Neither calculated nor measured, every value below is a machine-learned model's estimate of what the named method would find. Some random noise has been added.

The surrogate r2SCAN value of the work of separation (relaxed separated slabs minus the joined interface, per unit area, with the impurity on its preferred side) for an overlayer of Pd(111) on delafossite-type PdCoO2(01-12) with 12.6 atoms of Mg per square nanometre at the buried interface (remark: not checked against measurements) is about 2.8 J/m².
For reference, the surrogate r2SCAN relaxed work of separation for Nb(110) on rutile-type SnO2(100) with N at an areal density of 7.7 nm^-2 between them (remark: not checked against measurements) is 1.7 J/m2.
With surrogate r2SCAN, the work of separation (relaxed, with the impurity staying on whichever surface gives the lower energy) for Ni(111) on wurtzite-type AlN(10-10) with 4.9e14 atoms/cm² of F between them (remark: not checked against measurements) is about 1.4 J/m2.
Here the relaxed work of adhesion for the Au(111)/zircon-type YVO4(100) boundary decorated with C at a dose of 9.0e14 cm^-2 (remark: this method failed a lab check: a work of adhesion's change between two substrates) is given by surrogate r2SCAN+rVV10 as 0.6 J/m2.
For CuAu(101) on rhombohedral perovskite-type LaAlO3(10-10) with Cr at a coverage of 0.17 ML where the two meet (remark: not checked against measurements), the surrogate r2SCAN relaxed work of separation is 0.9 J/m².
For a film of Co(0001) on CeO2(111) (fluorite structure) with H at 7.9 atoms per nm² at the interface (remark: not checked against measurements), we find the surrogate r2SCAN relaxed work of separation (impurity left on the energetically preferred surface) to be 1.0 J/m2.
When Au(111) on polar orthorhombic hafnia-type ZrO2(110) with 0.90 ML of O between them (remark: not checked against measurements) is treated with surrogate r2SCAN, the relaxed film-substrate work of separation is 0.3 J/m2.
For InTaO4(010) (wolframite structure) coated with Ag(111), with 8.7 atoms of B per square nanometre at the boundary (remark: not checked against measurements), the work of separation (relaxed separated slabs minus the joined interface, per unit area, with the impurity on its preferred side) expected from surrogate r2SCAN is 0.8 J/m².
For a layer of W(110) on a substrate of Ta-ended TaN(0001) (tungsten carbide structure) with 10.3 H atoms per square nanometre sandwiched between them (remark: this method has passed no lab check, and failed one on pairs that react), surrogate r2SCAN+rVV10 gives the work of adhesion (energy per area to part the interface into relaxed surfaces, leaving the impurity where the energy is lower) as 4.4 J/m².
Within surrogate r2SCAN+rVV10, the film-substrate work of separation (including relaxation, with the impurity remaining on the surface where it is more stable) for NiAl(110)/Co2Si-type Ni2Si(210) with 10.5 B atoms per square nanometre between film and substrate (remark: this method has passed no lab check, and failed one on pairs that react) comes to about 3.2 J/m².
Surrogate r2SCAN+rVV10 predicts the work of adhesion (energy per area to part the interface into relaxed surfaces, leaving the impurity where the energy is lower) for the interface between Sn(100) and Pd2Si(11-21) (Fe2P structure) containing Cl at an areal density of 10.4 nm^-2 (remark: this method has passed no lab check, and failed one on pairs that react) to be 0.9 J/m².
Next is Cu(111) on Y2O3(110) (bixbyite structure) with B at a dose of 6.3e14 cm^-2 where the two meet (remark: this method failed a lab check: a work of adhesion's change between two substrates), where surrogate r2SCAN+rVV10 puts the relaxed work of separation (impurity left on the energetically preferred surface) at about 2.5 J/m².
Within the surrogate r2SCAN approximation, the relaxed interfacial work of separation for the Sn(100)/β-YF3-type YF3(010) stack with N at 0.42 monolayer coverage between the layers (remark: not checked against measurements) takes the value 0.4 J/m2.
The short answer is that the surrogate r2SCAN relaxed separation energy per unit area for Cd(0001) deposited over 0.93 ML of S on HfC(001) (rock salt structure) (remark: not checked against measurements) is 1.3 J/m2.
The surrogate r2SCAN+rVV10 prediction for the relaxed separation energy per unit area of Ba(110) deposited over 7.3 atoms of F per square nanometre on MgSiN2(100) (β-NaFeO2 structure) (remark: this method failed its lab check) is about 1.4 J/m2.
Here the relaxed interfacial work of separation for the NiAl(110)/V2C(111) (ζ-Fe2N structure) boundary decorated with S at a coverage of 0.14 ML (remark: this method has passed no lab check, and failed one on pairs that react) is given by surrogate r2SCAN+rVV10 as about 2.20 J/m².
If you need the work of separation after relaxation for Cd(0001)/ZrO2(111) (baddeleyite structure) with 4.7e14 B atoms per square centimetre between film and substrate (remark: this method failed a lab check: a work of adhesion's change between two substrates), surrogate r2SCAN+rVV10 gives 0.3 J/m².
